Surrogate-model predictions

formula & theory & remark & work of separation [J/m²] \\
\hline
cubic LuRh$_{2}$(110)/tetragonal TiAl$_{3}$(001) & ML-r2SCAN+rVV10 & - & 4.36 \\
cubic BaF$_{2}$(110)/hexagonal BeO(11$\bar{2}$0) & ML-r2SCAN+rVV10 & - & 0.63 \\
I4/mcm W5Si3(110) on P63/mmc Re(0001) & ML-r2SCAN+rVV10 & - & 5.36 \\
cubic ScPt(111)/cubic KMgF$_{3}$(100) & ML-r2SCAN+rVV10 & this method failed a lab check: work of separation & 1.1 \\
hexagonal TaSi$_{2}$(10$\bar{1}$0)/trigonal SiTe$_{2}$(0001) & ML-r2SCAN+rVV10 & - & 1.82 \\
pyrite CuS$_{2}$(100)/orthorhombic FeP$_{2}$(101) & ML-r2SCAN+rVV10 & this method failed a lab check: work of separation & 1.83 \\
tetragonal TmOI(001)/monoclinic Ga$_{2}$O$_{3}$(100) & ML-r2SCAN+rVV10 & - & 0.27 \\
hexagonal Nb$_{2}$GaC(0001)/cubic TiW(100) [bcc (100)] & ML-r2SCAN+rVV10 & - & 4.24 \\